Estimated by a model fitted to DFT

HfO2 in Pca21, complex of the Ti-on-Hf substitution and a single Cr interstitial at nearest-neighbour separation / ML-HSE06 (remark: shallow levels aren't counted) / -1/-2 level relative to the VBM: 5.03 eV